About these data: all values are estimated by a machine-learned model of the named method and are neither calculated nor measured. Some random noise has been added.

Turning to a defect pair in SiGe, ordered as zinc blende (the real alloy is random) with an interstitial Zr atom next to a single Fe atom replacing Ge, the ML-HSE06 neutral-pair binding energy (positive when the pair is more stable than its separate neutral parts) amounts to about 2.5 eV.
For As occupying one Ge site as a nearest neighbour of Au on a host lattice site in Ge, the neutral-state binding energy at the ML-HSE06 level of theory is 0.89 eV.
If ML-HSE06 is used for the nearest-neighbour configuration of the In-on-Ge substitution and an extra B atom between lattice sites in germanium, the resulting pair dissociation energy (energy needed to split the neutral pair into isolated neutral defects) is 0.68 eV.
With ML-HSE06, the binding energy for Al on the Ge sublattice and the Ge monovacancy side by side in SiGe (remark: all defects neutral) is 1.2 eV.
The short answer is that the ML-HSE06 pair binding energy (neutral charge states, negative if unbound) for N on the Ge sublattice and an extra Al atom between lattice sites in adjacent positions in the SiGe lattice is 3.8 eV.
For silicon containing the Au-on-Si substitution and the Sr-on-Si substitution as nearest neighbours, the neutral-state binding energy expected from ML-HSE06 is 1.6 eV.
Density functional theory with ML-HSE06 puts the neutral-interstitial binding energy for the Na interstitial held at the Sn3V cluster in germanium at 0.8 eV.
System: the Cr_i defect next to Mg on the Si sublattice in SiGe (F-43m); functional: ML-HSE06; pair binding energy (neutral charge states, negative if unbound): about 2.19 eV.
The ML-HSE06 result for the pairing energy (isolated neutral defects minus neutral pair, positive if bound) of a complex of Mg occupying one Ge site and the H_Ge substitutional defect at nearest-neighbour separation in germanium is about 2.0 eV.
The sequential binding energy (energy with which the preformed neutral cluster holds one further neutral interstitial) for the Sb3V cluster in Si (Fd-3m) with one C atom in an interstitial position attached, according to ML-HSE06, is 2.74 eV.
